A fitted model's guesses for materials that may not exist (not first-principles results):

[ML-r²SCAN] Ba2Ge3Hf2O12 (space group P-1): electronic contribution to the dielectric constant from r2SCAN = 3.4
[ML-r²SCAN and r²SCAN+rVV10] GaLaSe5Sr2 (space group P-1): electronic contribution to the dielectric constant = 5.9